Estimated by a model fitted to DFT

## monoclinic hafnium oxide, Cu_i-N_i pair
ML-predicted HSE06 results
binding energy (positive if they attract) (between neutral defects): 3.28 eV

## gallium nitride, C_N-Y_Ga pair
estimated HSE06 results
binding energy (positive if they attract) (Fermi level at mid-gap): -0.43 eV

## α-alumina, Te_O-Ti_Al pair
ML-predicted HSE06 results
binding energy (positive if they attract) (Te_O(0) + Ti_Al(+1) → Te_O–Ti_Al(+1)): 0.73 eV

## 4H-SiC (space group P63mc), Cl on Si's site next to S on C's site
ML-HSE06 results
binding energy (positive if they attract) (Cl_Si(-1) + S_C(+1) → Cl_Si–S_C(0)): 3.12 eV

## diamond cubic Si (space group Fd-3m), interstitial F next to interstitial Si
ML-predicted HSE06 results
binding energy (positive if they attract) (F_i(-1) + Si_i(0) → F_i–Si_i(-1)): 1.66 eV

## monoclinic ZrO2 (space group P21/c), Zn on Zr's site next to interstitial Cl
surrogate HSE06 results
binding energy (positive if they attract) (Zn_Zr(-2) + Cl_i(-1) → Zn_Zr–Cl_i(-3)): 0.38 eV

## wurtzite AlN (space group P63mc), B on Al's site next to interstitial Mn
surrogate HSE06 results
binding energy (positive if they attract) (B_Al(0) + Mn_i(-1) → B_Al–Mn_i(-1)): 1.28 eV

## α-quartz silica, As_Si-P_O pair
ML-estimated HSE06 results
binding energy (positive if they attract) (As_Si(-1) + P_O(-1) → As_Si–P_O(-2)): 0.29 eV

## c-indium oxide, La_In-O_i pair
ML-predicted HSE06 results
binding energy (positive if they attract) (La_In(0) + O_i(+1) → La_In–O_i(+1)): 0.5 eV

## beta-gallium oxide (space group C2/m), Si_O-Ta_Ga pair
estimated HSE06 results
binding energy (positive if they attract) (Si_O(-1) + Ta_Ga(+1) → Si_O–Ta_Ga(0)): 1.86 eV

## germanium, V_Ge-Cl_i pair
estimated HSE06 results
binding energy (positive if they attract) (v_Ge(-2) + Cl_i(+1) → v_Ge–Cl_i(-1)): 2.2 eV

## zinc oxide, Li_Zn-C_i pair
surrogate HSE06 results
binding energy (positive if they attract) (Li_Zn(-1) + C_i(+2) → Li_Zn–C_i(+1)): 1.97 eV